| crystal | method | ideal work of separation (unrelaxed) [J m-2] |
|---|---|---|
| Ni(111)–PtTe2 monolayer interface | ML-r2SCAN+rVV10 | 1.7 |
| Ru(10-10)–GaTe monolayer interface | ML-r2SCAN+rVV10 | 1.6 |
| Hf(10-10)–PtSe2 monolayer interface | ML-r2SCAN+rVV10 | 4.6 |
| monolayer InSe on TiN(100) | ML-r2SCAN+rVV10 | 0.6 |
| Cd(10-10)–BiOCl monolayer interface | ML-r2SCAN+rVV10 | 0.3 |
| monolayer BiOI on ZrTe2 | ML-r2SCAN+rVV10 | 0.2 |
| Mg(10-10)–MoSSe monolayer (Se side down) interface | ML-r2SCAN+rVV10 | 0.5 |
| AuAl2(111)–BiOI monolayer interface | ML-r2SCAN+rVV10 | 0.3 |
| 1T-TaS2–ZrNCl monolayer interface | ML-r2SCAN+rVV10 | 0.2 |
| CoSi2(110)–BiOI monolayer interface | ML-r2SCAN+rVV10 | 0.3 |
| VN(100)–PtSe2 monolayer interface | ML-r2SCAN+rVV10 | 0.8 |
| TiC(100)–BiOBr monolayer interface | ML-r2SCAN+rVV10 | 0.3 |
| Ag(100)–Bi2Se3 monolayer interface | ML-r2SCAN+rVV10 | 0.8 |
| Bi(0001)–ZrS2 monolayer interface | ML-r2SCAN+rVV10 | 0.3 |
| Pt(100)–HfSe2 monolayer interface | ML-r2SCAN+rVV10 | 1.5 |
| Sn(100)–Bi2Te3 monolayer interface | ML-r2SCAN+rVV10 | 0.4 |
| RuO2(110)–Bi2Se3 monolayer interface | ML-r2SCAN+rVV10 | 0.4 |
| monolayer PbI2 on Re(10-10) | ML-r2SCAN+rVV10 | 0.7 |
| monolayer MoSSe (Se side down) on Ta2Se | ML-r2SCAN+rVV10 | 0.3 |
| monolayer WSi2N4 on NbC(100) | ML-r2SCAN+rVV10 | 0.4 |
| ZrSiS–α-In2Se3 monolayer (tetrahedral In down) interface | ML-r2SCAN+rVV10 | 0.3 |
| VN(100)–SnS monolayer interface | ML-r2SCAN+rVV10 | 0.7 |
| monolayer HfS2 on Mg(10-10) | ML-r2SCAN+rVV10 | 0.8 |
| Cu(100)–BiOBr monolayer interface | ML-r2SCAN+rVV10 | 0.5 |